Calculated results with some random noise added

## m-HfO2, N-on-O substitution next to a Sc-on-Hf substitution
approximate hybrid DFT (HSE06) results
pair binding energy for neutral pair from neutral constituents (positive = bound): 1.44 eV